Estimates, from a fitted model

Columns: ML-estimated lattice thermal conductivity [W/(m K)]; ML-estimated Debye temperature [kelvins]; ML-estimated volume per atom [Å³]; ML-estimated bulk modulus [GPa]
CdK₄N₁₄: 1.43, 270, 16.85, 19